The Sr_Bi + Bi_Sr antisite pair in orthorhombic SrPdBi₂ in No. 71 (charge: 0) was studied in ML-r²SCAN, where its energy to exchange two nearby atoms equals 1.75 eV.